# Output of a DFT surrogate for materials that may not exist (not calculations)

When P<sub>12</sub>Se<sub>77</sub>S<sub>11</sub> glass is calculated with ML-r²SCAN+rVV10 (remark: a learned potential made the glass), the Young's modulus is 12.1 GPa.